Br4 Cl3 Nb3 Ni1 in P3m1 | ML-r2SCAN+rVV10 | effective mass of a hole (m*h) 7 m0
TaGa in P4/nmm | ML-r²SCAN | estimated VBM–CBM gap 0.0 eV
O7 Si2 Sm1 Y1 in Pnma | ML-r²SCAN | me* 0.5 m0
I2 La2 O8 Ti3 in Pbcn | ML-HSE06 with spin-orbit coupling where it matters, averaged at 300 K, over all directions | ⟨mh*⟩ (HSE06) 1.2 m0
R-3m Cs2O(10-14) on P42/mnm TiO2(100) | ML-r2SCAN+rVV10 (remark: this method failed a lab check) | work of separation 0.6 J m⁻²
Ga7Ge3Te6As5Pd12 in P3m1 | ML-r²SCAN | shear elastic modulus 25 GPa
Bi3 Ca2 I11 Li4 in P4/nbm | ML-r2SCAN+rVV10 | effective mass of a hole (m*h) 0.7 m0
Ba1 Ge1 Ir1(001) surface in P4/nmm | an ML model of the study of adsorption in HSE06 (starting from r2SCAN's structures) | HSE06 adsorption energy of S -2.0 eV
Ge2 Rh1 Sc1 in Pm-3m | ML-r²SCAN | heat of formation -0.6 eV per atom
cubic LuMg(100) on a cubic lanthanum tristannide (111) substrate | ML-r2SCAN+rVV10 (remark: this method failed a lab check) | work of separation 2.2 J m⁻²
amorphous Sb58As6S28Te8 | ML-r2SCAN+D3 (remark: a learned potential made the glass) | formation energy -0.1 eV per atom
Ni5 Sc6(131) surface in C2/m | an ML model of the study of adsorption in HSE06+D4 (starting from r2SCAN's structures) | ΔE_ads(OH) at the HSE06-D4 level -2.5 eV